Surrogate-model predictions for real and hypothetical materials

formula  theory  remark  valence offset (film less substrate) [eV]
R-3m CdCN2 (01-12)/Fm-3m Li2Se (110) interface, fit 2  ML-r2SCAN+rVV10 with HSE06 band edges  -  -0.34
Fm-3m CaO(100) on P213 ZrOS(100)  ML-r2SCAN+rVV10 with HSE06 band edges  -  -1.13
F-43m CdS (110)/P6_1 In2Se3 (10-10) interface  ML-r2SCAN+rVV10 with HSE06 band edges  -  -0.42
R-3c LaAlO3 (0001)/F-43m ZnTe (100) interface, fit 2  ML-r2SCAN+rVV10 with HSE06 band edges  -  -3.35
Pm-3m CsPbBr3 (100)/P4/nmm LaOCl (001) interface  ML-r2SCAN+rVV10 with HSE06 band edges  -  2.57
P-4m2 Si3Ge (112) [diamond structure (110)]/Pm-3m SrTiO3 (100) interface  ML-r2SCAN+rVV10 with HSE06 band edges  -  2.81
F-43m GaSb (100)/Cmc2_1 Cs2Se3 (010) interface  ML-r2SCAN+rVV10 with HSE06 band edges  -  1.36
Pnma La2TiO5(001) on P63mc AlN(11-20)  ML-r2SCAN+rVV10 with HSE06 band edges  -  -1.13
P-3m1 BaMg2Sb2 (0001)/Amm2 BaTiO3 (100) interface  ML-r2SCAN+rVV10 with HSE06 band edges  -  3.42
Pm-3m CsBr (110)/I-42d CuBS2 (101) interface, fit 2  ML-r2SCAN+rVV10 with HSE06 band edges  -  -1.85
P-3m1 BaMg2Bi2 (0001)/I-42d AgGaS2 (110) interface  ML-r2SCAN+rVV10 with HSE06 band edges  -  1.49
P4_2/mnm MgF2 (100)/Pnma PrScO3 (100) interface  ML-r2SCAN+rVV10 with HSE06 band edges  4f levels left out  -3.09
R-3m TlBiS2 (0001)/Pnma GeSe (100) interface, fit 2  ML-r2SCAN+rVV10 with HSE06 band edges  -  0.53
P4bm Ba2TiSi2O8(100) on Cmcm Ta3N5(001)  ML-r2SCAN+rVV10 with HSE06 band edges  -  -2.92
I4_1/a CaMoO4 (101)/F-43m ZnSe (110) interface  ML-r2SCAN+rVV10 with HSE06 band edges  -  -2.43
Pm-3m SrZrO3(100) on P63/mmc BN(0001)  ML-r2SCAN+rVV10 with HSE06 band edges  -  0.91
R-3m RbSmO2 (10-11)/Fd-3m Gd2Ti2O7 (100) interface  ML-r2SCAN+rVV10 with HSE06 band edges  4f levels left out  0.27
P2_1/c SrNb2O6 (010)/Fm-3m Rb2Te (110) interface  ML-r2SCAN+rVV10 with HSE06 band edges  -  -2.78
P-4m2 CdZnTe2 (100) [zincblende (110)]/Fm-3m GeTe (110) interface  ML-r2SCAN+rVV10 with HSE06 band edges  -  -0.76
P6_3/mmc WS2 (0001)/P2_1/c NdCuS2 (001) interface  ML-r2SCAN+rVV10 with HSE06 band edges  4f levels left out  0.29
Ibam Ba2ZnBi2(010) on P63/mmc WSe2(0001)  ML-r2SCAN+rVV10 with HSE06 band edges  -  1.43
Fd-3m C (111)/Fm-3m Li2S (111) interface  ML-r2SCAN+rVV10 with HSE06 band edges  -  0.25
I-42d CuAlS2 (110)/Pm-3m LaAlO3 (100) interface  ML-r2SCAN+rVV10 with HSE06 band edges  -  2.50
I222 Ag2BaSnSe4 (001)/I-42d CuBS2 (101) interface  ML-r2SCAN+rVV10 with HSE06 band edges  -  0.77
R-3m KBiS2(10-14) on C2/m As2Te3(001)  ML-r2SCAN+rVV10 with HSE06 band edges  -  -0.91
Fddd Sc2S3 (001)/P6_3mc InN (10-10) interface  ML-r2SCAN+rVV10 with HSE06 band edges  -  0.13
Fm-3m CoO (100)/Pm-3m CsCl (110) interface  ML-r2SCAN+rVV10 with HSE06 band edges  -  2.37
F-43m BAs (110)/Fm-3m CaS (100) interface, fit 2  ML-r2SCAN+rVV10 with HSE06 band edges  -  0.77
P6_3mc MgTe (11-20)/Pnma Bi2S3 (100) interface  ML-r2SCAN+rVV10 with HSE06 band edges  -  0.56
R-3m Th3N4(0001) on P63/mmc MoS2(0001)  ML-r2SCAN+rVV10 with HSE06 band edges  -  0.64
Cmcm TlI (010)/Fd-3m C (111) interface, fit 2  ML-r2SCAN+rVV10 with HSE06 band edges  -  0.76
R-3m NaLuS2(0001) on P63/mmc WS2(0001)  ML-r2SCAN+rVV10 with HSE06 band edges  -  0.89